Estimates from a network trained on simulations for real and hypothetical materials (not calculations):

cubic SrO(100)/tetragonal SrWO4(001) heterostructure / ML-r2SCAN+rVV10 with HSE06 band edges / hole barrier from the film into the substrate 2.16 eV
monoclinic ZnSiO3(010)/orthorhombic LaAsTe(101) heterostructure / ML-r2SCAN+rVV10 with HSE06 band edges / hole barrier from the film into the substrate -3.92 eV
cubic SrTiO3(110)/cubic Si(100) heterostructure, coincidence cell 4 / ML-r2SCAN+rVV10 with HSE06 band edges / hole barrier from the film into the substrate -2.82 eV
SiC(110) [F-43m]/tetragonal InGaSb2(001) [zincblende (100)] heterostructure / ML-r2SCAN+rVV10 with HSE06 band edges / hole barrier from the film into the substrate -1.53 eV
orthorhombic Sr3Sn2O7(100)/tetragonal BaTe3(001) heterostructure / ML-r2SCAN+rVV10 with HSE06 band edges / hole barrier from the film into the substrate -0.18 eV
cubic AlSb(110)/monoclinic Ga2S3(010) heterostructure / ML-r2SCAN+rVV10 with HSE06 band edges / hole barrier from the film into the substrate 1.29 eV
R-3c AlF3(01-12) on Cmme Pb2OClF(010) / ML-r2SCAN+rVV10 with HSE06 band edges / hole barrier from the film into the substrate -4.73 eV
orthorhombic GaO2H(100)/monoclinic LaNbO4(010) heterostructure / ML-r2SCAN+rVV10 with HSE06 band edges / hole barrier from the film into the substrate -0.53 eV
rhombohedral BaTiO3(11-20)/orthorhombic CaPtO3(110) heterostructure / ML-r2SCAN+rVV10 with HSE06 band edges / hole barrier from the film into the substrate -1.31 eV
orthorhombic GeS(001)/tetragonal Ca4P2O(101) heterostructure, coincidence cell 2 / ML-r2SCAN+rVV10 with HSE06 band edges / hole barrier from the film into the substrate -0.13 eV
cubic LiH(100)/monoclinic ScTaO4(110) heterostructure / ML-r2SCAN+rVV10 with HSE06 band edges / hole barrier from the film into the substrate 2.39 eV
orthorhombic K2S3(100)/rhombohedral RbLuSe2(10-11) heterostructure / ML-r2SCAN+rVV10 with HSE06 band edges / hole barrier from the film into the substrate -0.14 eV
trigonal SnS2(0001)/tetragonal MgF2(101) heterostructure, coincidence cell 2 / ML-r2SCAN+rVV10 with HSE06 band edges / hole barrier from the film into the substrate 3.31 eV
rhombohedral CuAlO2(01-12)/TiO2(100) [P4_2/mnm] heterostructure / ML-r2SCAN+rVV10 with HSE06 band edges / hole barrier from the film into the substrate 1.80 eV
Amm2 BaTiO3(100) on R-3m Sb2Te3(0001) / ML-r2SCAN+rVV10 with HSE06 band edges / hole barrier from the film into the substrate -2.14 eV
cubic AlSb(110)/tetragonal ZnSnSb2(110) heterostructure / ML-r2SCAN+rVV10 with HSE06 band edges / hole barrier from the film into the substrate -0.55 eV
monoclinic SrBi2O4(100)/tetragonal AlGaAs2(112) [zincblende (110)] heterostructure / ML-r2SCAN+rVV10 with HSE06 band edges / hole barrier from the film into the substrate -1.86 eV
orthorhombic Bi2TeO5(100)/tetragonal AgGaTe2(101) heterostructure / ML-r2SCAN+rVV10 with HSE06 band edges / hole barrier from the film into the substrate -1.82 eV
orthorhombic Cs2Se3(110)/rhombohedral RbTbSe2(10-14) heterostructure, coincidence cell 2 / ML-r2SCAN+rVV10 with HSE06 band edges (remark: 4f levels left out) / hole barrier from the film into the substrate 0.06 eV
rhombohedral LaAlO3(10-14)/orthorhombic Bi2S3(100) heterostructure / ML-r2SCAN+rVV10 with HSE06 band edges / hole barrier from the film into the substrate -1.46 eV
hexagonal InGaO3(11-20)/tetragonal Ca4Bi2O(001) heterostructure / ML-r2SCAN+rVV10 with HSE06 band edges / hole barrier from the film into the substrate -3.79 eV
tetragonal XeIF7(001)/tetragonal AgGaTe2(110) heterostructure / ML-r2SCAN+rVV10 with HSE06 band edges / hole barrier from the film into the substrate -3.85 eV
tetragonal WO3(001)/tetragonal Ca4P2O(001) heterostructure / ML-r2SCAN+rVV10 with HSE06 band edges / hole barrier from the film into the substrate -2.23 eV
Pnnm PtO2(010) on P4mm BaTiO3(100), fit 2 / ML-r2SCAN+rVV10 with HSE06 band edges / hole barrier from the film into the substrate 0.61 eV
hexagonal CdSe(10-10)/rhombohedral BiAlO3(11-20) heterostructure / ML-r2SCAN+rVV10 with HSE06 band edges / hole barrier from the film into the substrate 1.53 eV
cubic AgBr(111)/cubic BN(100) heterostructure / ML-r2SCAN+rVV10 with HSE06 band edges / hole barrier from the film into the substrate 0.21 eV
orthorhombic Sr2SnS4(010)/cubic InP(110) heterostructure / ML-r2SCAN+rVV10 with HSE06 band edges / hole barrier from the film into the substrate -1.16 eV
monoclinic As2Te3(100)/trigonal TiSe2(0001) heterostructure / ML-r2SCAN+rVV10 with HSE06 band edges / hole barrier from the film into the substrate 0.09 eV
R-3m LiCoO2(10-14) on C2/m As2Te3(100) / ML-r2SCAN+rVV10 with HSE06 band edges / hole barrier from the film into the substrate -1.37 eV
cubic BaSe(100)/monoclinic V2O5(001) heterostructure / ML-r2SCAN+rVV10 with HSE06 band edges / hole barrier from the film into the substrate 2.29 eV
rhombohedral TeO3(0001)/tetragonal Cu2ZnSnS4(001) heterostructure / ML-r2SCAN+rVV10 with HSE06 band edges / hole barrier from the film into the substrate -2.26 eV
orthorhombic PbBi2S4(001)/tetragonal CuInS2(110) heterostructure / ML-r2SCAN+rVV10 with HSE06 band edges / hole barrier from the film into the substrate -0.70 eV